Estimates for ideal, clean interfaces

{"compound": "tetragonal ZnF2(100) deposited on tetragonal BaHI(001)", "method": "ML-r2SCAN+rVV10", "work of separation [J/m²]": 0.56}